# Estimates from a network trained on simulations

formula, symmetry, system, functional, remark, result
Ge/InAlP (In content 50%) interface on a (110) Si substrate, -, -, ML-HSE06 with spin–orbit coupling, this method failed a lab check, electron barrier from the first layer into the second -0.06 eV
NaIn3Hg3Te4Se4, Cc, -, ML-r²SCAN+rVV10, -, energy of formation -0.49 eV per atom
amorphous Al43Mg35Si16Ta6 oxide, -, -, ML-r²SCAN, a learned potential made the glass, formation energy -3.01 eV/atom
DyBi2O4Cl, No. 123, (001) surface plane, ML-r²SCAN, 4f levels left out, ionization potential 7.01 eV
InBAlSb3, Imm2, -, ML-r²SCAN+rVV10, -, hole mass 0.253 m_e
Nb(110)/1L-MoSe2, -, -, ML-r²SCAN+rVV10, -, unrelaxed work of separation 1.70 J/m²
TaBe2, P63/mmc, (0001) surface, ML-r²SCAN, -, surface energy 2.83 J/m²
"glassy SiAlTaON (24.4 at.% Si, 6.5 at.% Al, 5.5 at.% Ta, 46.4 at.% O and 17.2 at.% N)", -, -, an ML model of a learned potential, -, density 3.48 g/cm³
Y4Ti5In6GaFe6, No. 10, -, ML-GGA-PBEsol, -, energy of formation -0.32 eV per atom
"largely disordered Ba3Cu gate electrode on amorphous ZrO2, with 2 O/nm² at the interface", -, -, ML-r²SCAN, a learned potential made the glass; this method failed a lab check, effective work function 3.44 eV
Ti4V2Nb2W, No. 83, -, ML-r²SCAN, -, plasma frequency 3.03 eV
AlAs0.375P0.625/Al0.6875Ga0.3125As0.375P0.625 on GaAs(001), -, -, ML-HSE06 with spin–orbit coupling, this method failed a lab check, electron barrier from the first layer into the second 0.15 eV
YVFe7Sn3, No. 187, (0001) surface plane, ML-GGA-PBEsol, -, surface energy 1.72 J/m²
"glassy HfAlSiON (14.6 at.% Hf, 12.7 at.% Al, 11.1 at.% Si, 43.7 at.% O and 17.9 at.% N)", -, -, ML-r²SCAN+rVV10, a learned potential made the glass, density 5.88 g/cm³
Pbcn AlTaO4(010) on Fm-3m PbS(110), -, -, ML-r²SCAN+rVV10 with HSE06 band edges, -, valence offset (film less substrate) -2.83 eV
SnCCl3F3, No. 12, -, ML-HSE06, -, predicted band gap 4.92 eV
ZnS(110) contacted by Au2Pb, -, -, ML-r²SCAN with HSE06 band edges, this method failed a lab check, electron barrier 1.64 eV
RbTlZrSe3, P21/m, (110) surface, ML-r²SCAN, -, surface energy 0.23 J/m²
Sc2Al2In6Fe, No. 123, -, ML-r²SCAN, -, bulk modulus 71 GPa
amorphous Sb48Si10Ge6Nb36, -, -, ML-r²SCAN with HSE06's shift, a learned potential made the glass; this method failed a lab check, predicted Tauc gap 1.69 eV
Fm-3m KF(100) on I-42d MgGeAs2(110), -, -, ML-r²SCAN+rVV10 with HSE06 band edges, -, valence offset (film less substrate) -4.09 eV
Sc3AlCr4O12, No. 2, "neutral O vacancy (VO), O-rich", ML-r²SCAN, -, defect formation energy 5.62 eV
amorphous Bi63In15Sb12Ga10 oxide, -, -, ML-r²SCAN, a learned potential made the glass, static dielectric constant 22.1
"amorphous SiO2/HfO2 interface with 3.6×10¹⁴ cations per cm² (50% Sr, 50% Zr) added as an oxide layer", -, -, ML-r²SCAN, a learned potential made the glass; this method failed a lab check; the HfO2 is largely crystalline, threshold shift -0.695 V
"glassy Ge-Te-Se (40 at.% Te and 11 at.% Se, balance Ge)", -, -, ML-r²SCAN with HSE06's shift, a learned potential made the glass; this method failed a lab check, predicted Tauc gap 0.41 eV
KTa3O8, No. 72, -, ML-r²SCAN, -, predicted band gap 3.52 eV
cubic PbS(100)/rhombohedral Al2O3(01-12) interface, -, -, ML-r²SCAN+rVV10, this method failed a lab check, work of separation 0.73 J/m²
"tetragonal ZnF2(100)/cubic C(110) junction, lattice match 2", -, -, ML-r²SCAN+rVV10 with HSE06 band edges, -, valence offset (film less substrate) -2.71 eV
CuPd(110) on Mo2N(001) (anti-anatase structure), -, -, ML-r²SCAN+rVV10, this method failed a lab check, work of separation 3.33 J/m²
Ti2Te3S, P-3m1, "neutral Te vacancy, Te-rich", ML-r²SCAN+rVV10, -, defect formation energy 1.41 eV
Sr5Zr2Ti2HfN10, No. 75, -, ML-r²SCAN+rVV10, -, energy of formation -1.65 eV per atom
SrCa2B2O8, Ima2, interstitial In, ML-HSE06, further charges may be stable, transition level above valence band (+1/0) 3.43 eV